Estimated by a model fitted to DFT

When the CuRhO2 (10-14)/LuVO4 (100) interface is calculated with ML-estimated r2SCAN+rVV10, the work of separation is 0.8 J/m².
We ran ML-estimated r2SCAN+rVV10 on the HfMo2 (111)/MgAu (111) interface and found that its work of separation is 3.2 J/m².
We ran ML-estimated r2SCAN+rVV10 on the Ti5Se4 (100)/Sr3GeO (010) interface (remark: this method failed a lab check: work of separation) and found that its work of separation is 1 J/m².
When the Cd (10-11)/Al (110) interface is calculated with ML-estimated r2SCAN+rVV10, the work of separation is 1.4 J/m².
We ran ML-estimated r2SCAN+rVV10 on the Cu (111)/Mo (100) interface and found that its work of separation is 3.7 J/m².
We ran ML-estimated r2SCAN+rVV10 on the ZnRh2O4 (110)/PbS (110) interface and found that its work of separation is 2.2 J/m².
When the MgCu2 (110)/Ni3C (01-12) interface is calculated with ML-estimated r2SCAN+rVV10, the work of separation is 3.7 J/m².
We ran ML-estimated r2SCAN+rVV10 on the Nb6C5 (021)/tetragonal BaTiO3 (110) interface (remark: this method failed a lab check: work of separation) and found that its work of separation is 1.9 J/m².